According to ML-r2SCAN, Y3HfMg2AlSi7 (space group P3m1) has a vl of 6.00 km s⁻¹.
According to ML-r2SCAN, LiHf2P3O12 (space group R-3c) has a vl of 6.25 km s⁻¹.
According to ML-r2SCAN, WSc2O6 (space group P4_2/mnm) has a vl of 7.59 km s⁻¹.
At the ML-r2SCAN level, Al2Ag3Sr (space group Cmmm) shows a vl of 4.47 km s⁻¹.
According to ML-r2SCAN, Pd2SnSe3 (space group P-3m1) has a vl of 3.47 km s⁻¹.
According to ML-r2SCAN, Ca2HfS4 (space group Cmmm) has a vl of 5.12 km s⁻¹.
At the ML-r2SCAN level, La2MnAl8 (space group P4/mmm) shows a vl of 5.98 km s⁻¹.
According to ML-r2SCAN, Co2SrO4 (space group R3) has a vl of 6.29 km s⁻¹.
At the ML-r2SCAN level, Mn2PdS4 (space group C2/m) shows a vl of 4.61 km s⁻¹.
At the ML-r2SCAN level, EuIrGe2 (space group Cmcm) shows a vl of 3.76 km s⁻¹.
At the ML-r2SCAN level, Sr5AuZn4 (space group I4/mmm) shows a vl of 3.27 km s⁻¹.
At the ML-r2SCAN level, GaRuWV (space group Pmmm) shows a vl of 5.73 km s⁻¹.
According to ML-r2SCAN, Hf2Y (space group I4/mmm) has a vl of 3.58 km s⁻¹.
According to ML-r2SCAN, CaZn5Rh6 (space group Cmmm) has a vl of 5.23 km s⁻¹.
According to ML-r2SCAN, Ru2BaSi2 (space group I4/mmm) has a vl of 4.62 km s⁻¹.
According to ML-r2SCAN, GaAuF8 (space group P-1) has a vl of 3.10 km s⁻¹.